A fitted model's guesses for materials that may not exist (not calculations):

We ran an ML model of a dielectric-dependent hybrid + SOC on the junction between BaGe0.5Ti0.5O3 and K0.5Ag0.5Ta0.25Nb0.75O3, pseudomorphic on SrTiO3(001) (remark: this method failed a lab check) and found that its conduction-band offset (K0.5Ag0.5Ta0.25Nb0.75O3 minus BaGe0.5Ti0.5O3) is -1.45 eV.